Predictions of a model fitted to DFT for materials that may not exist.

According to an ML model of a learned potential, amorphous Ge32Sb10Se58 has a density of 4.6 g/cm³.
At the ML model of a learned potential level, amorphous Si82Ti11Sc7 oxide shows a density of 2.3 g/cm³.
At the ML model of a learned potential level, melt-quenched amorphous germanium-tellurium-selenium (34 at.% Ge, 55 at.% Te and 11 at.% Se) shows a density of 5.1 g/cm³.
According to an ML model of a learned potential, melt-quenched amorphous germanium-silicon-selenium-sulfur (12 at.% Ge, 40 at.% Si, 44 at.% Se and 4 at.% S) has a density of 3.4 g/cm³.
According to an ML model of a learned potential, amorphous Si74La18Ta8 oxide has a density of 3.4 g/cm³.
At the ML model of a learned potential level, melt-quenched amorphous Si25.1Al9.3Ti1.4O58.4N5.8 shows a density of 2.4 g/cm³.
According to an ML model of a learned potential, melt-quenched amorphous Si-Ta-Al-O (cation ratio Si:Ta:Al = 57:35:8) has a density of 3.9 g/cm³.
According to an ML model of a learned potential, amorphous Si79Sc21 oxynitride with 32% N has a density of 2.8 g/cm³.
According to an ML model of a learned potential, melt-quenched amorphous antimony-selenium-sulfur (11 at.% Sb, 35 at.% Se and 54 at.% S) has a density of 3.3 g/cm³.
According to an ML model of a learned potential, melt-quenched amorphous gallium-antimony-selenium-sulfur (11 at.% Ga, 14 at.% Sb, 27 at.% Se and 48 at.% S) has a density of 3.8 g/cm³.
At the ML model of a learned potential level, melt-quenched amorphous Al17.9Si17.5Sr2.7O57N5 shows a density of 2.7 g/cm³.
According to an ML model of a learned potential, melt-quenched amorphous gallium-tellurium-selenium-sulfur (13 at.% Ga, 75 at.% Te, 6 at.% Se and 6 at.% S) has a density of 5.4 g/cm³.
According to an ML model of a learned potential, melt-quenched amorphous Sr-Si-Ta-Mg-O (cation ratio Sr:Si:Ta:Mg = 47:32:12:9) has a density of 4.3 g/cm³.
According to an ML model of a learned potential, amorphous As17Ga22Se61 has a density of 4.5 g/cm³.
At the ML model of a learned potential level, amorphous Si40La36Sr24 oxide shows a density of 4.5 g/cm³.
At the ML model of a learned potential level, melt-quenched amorphous germanium-silicon-tellurium (9 at.% Ge, 10 at.% Si and 81 at.% Te) shows a density of 5.2 g/cm³.